| formula | functional | remark | low-frequency dielectric constant |
|---|---|---|---|
| non-crystalline Hf$_{0.55}$Al$_{0.32}$Zr$_{0.13}$O$_{x}$ | ML-r2SCAN | a learned potential made the glass | 16.7 |
| amorphous Sn45S43Ge12 oxide | ML-r2SCAN | a learned potential made the glass | 9.0 |
| non-crystalline Hf$_{0.47}$Ti$_{0.25}$Zr$_{0.21}$Y$_{0.07}$O$_{x}$ | ML-r2SCAN | a learned potential made the glass | 22.2 |
| non-crystalline Nb$_{0.57}$Si$_{0.37}$Ti$_{0.06}$O$_{x}$ | ML-r2SCAN | a learned potential made the glass | 12.4 |
| non-crystalline Si$_{0.73}$Mg$_{0.17}$Al$_{0.1}$O$_{x}$ | ML-r2SCAN | a learned potential made the glass | 5.03 |
| non-crystalline Co–Si–H (32 at.% Co, 58 at.% Si and 10 at.% H, 2.447 g/cc) | ML-r2SCAN | a learned potential made the glass | 17.6 |
| amorphous Ti75P19Sr6 oxide | ML-r2SCAN | a learned potential made the glass | 20.3 |
| non-crystalline Hf-Al-Si-O-N (cation ratio Hf:Al:Si = 37:34:29, N/(N+O) = 0.43) | ML-r2SCAN | a learned potential made the glass | 13.3 |